Machine-learning estimates, not calculations

monoclinic InGaZnO4 (indium gallium zinc oxide) [P2/m, monoclinic], complex of an As-for-O substitution and a Lu-for-In substitution, ordered alloy structure / ML-estimated HSE06 hybrid DFT / binding energy (positive if they attract) (As_O(0) + Lu_In(0) → As_O–Lu_In(0)) -0.02 eV
β-Si3N4, complex of a Ga-for-Si substitution and a Mg-for-Si substitution / ML-predicted HSE06 hybrid DFT (remark: shallow levels aren't counted) / transition level above valence band (-2/-3) 2.47 eV
HfO2 [Pca21], Br on O's site next to a vacancy of O / ML-HSE06 hybrid DFT / binding energy (positive if they attract) (Br_O(+1) + v_O(+1) → Br_O–v_O(+2)) 0.46 eV
zincite (ZnO), complex of an Ag-for-Zn substitution and an I-for-O substitution / surrogate HSE06 hybrid DFT / binding energy (positive if they attract) (Ag_Zn(+1) + I_O(+1) → Ag_Zn–I_O(+2)) 0.72 eV
θ-Al2O3 [C2/m, monoclinic], complex of a Li-for-Al substitution and a Mo-for-Al substitution / ML-estimated HSE06 hybrid DFT / binding energy (positive if they attract) (Li_Al(-2) + Mo_Al(0) → Li_Al–Mo_Al(-2)) 0.17 eV
hexagonal BN, complex of a Ti-for-B substitution and a vanadium interstitial / estimated HSE06 hybrid DFT / binding energy (positive if they attract) (Ti_B(0) + vanadium_i(+1) → Ti_B–vanadium_i(+1)) 1.66 eV
zincblende GaAs, complex of a B-for-Ga substitution and a C-for-Ga substitution / ML-predicted HSE06 hybrid DFT / binding energy (positive if they attract) (Fermi level at the conduction band's bottom) 0.03 eV
diamond cubic Si, complex of a substitutional Ag atom and an O interstitial / ML-predicted HSE06 hybrid DFT / binding energy (positive if they attract) (Ag_Si(+1) + O_i(0) → Ag_Si–O_i(+1)) 0.64 eV
cubic InP [F-43m, cubic], complex of a N-for-P substitution and a Mn interstitial / estimated HSE06 hybrid DFT (remark: shallow levels aren't counted) / transition level above valence band (+2/+1) 0.39 eV
2H-WS2 [P6_3/mmc, hexagonal], complex of a Mo-for-W substitution and a vanadium interstitial / ML-HSE06 hybrid DFT / binding energy (positive if they attract) (Mo_W(0) + vanadium_i(+1) → Mo_W–vanadium_i(+1)) 0.05 eV
monoclinic Ga2O3, complex of a Se-for-O substitution and a Fe interstitial / ML-HSE06 hybrid DFT (remark: shallow levels aren't counted) / transition level above valence band (+4/+2) 0.95 eV
HfZrO4 [Pc], Mg on Hf's site next to Na on Hf's site, an ordered alloy / estimated HSE06 hybrid DFT (remark: shallow levels aren't counted) / transition level above valence band (-1/-2) 1.46 eV